# Estimates from a network trained on simulations for possibly hypothetical materials

| crystal | symmetry | theory | volume dependence of the magnetic moment, ∂ln m/∂ln V |
|---|---|---|---|
| tetragonal AlCrZn2 | I4mm, No. 107 | ML-r²SCAN | 0.85 |